Surrogate-model predictions

ML-r²SCAN+rVV10 run on MoP(0001)/CaZrO3(010) junction (remark: this method failed a lab check: work of separation) finished: work of separation (WoS) = 2.3 J/m²
ML-r²SCAN+rVV10 run on ZnAl2Te4(100)/Rb2HgO2(001) junction finished: work of separation (WoS) = 0.2 J/m²